Neural-network predictions for real and hypothetical materials.

Within ML-r2SCAN+rVV10, two-layer ThNBr (remark: this method failed a lab check) is found to have a separation energy per unit area of 0.37 J/m².
Within ML-r2SCAN+rVV10, two-layer NbSeS (remark: this method failed a lab check) is found to have a separation energy per unit area of 0.37 J/m².
Within ML-r2SCAN+rVV10, two-layer V₂CSe₂ (remark: this method failed a lab check) is found to have a separation energy per unit area of 0.39 J/m².
two-layer Ni₂ClTe₂ was studied in ML-r2SCAN+rVV10 (remark: this method failed a lab check), where its separation energy per unit area equals 0.38 J/m².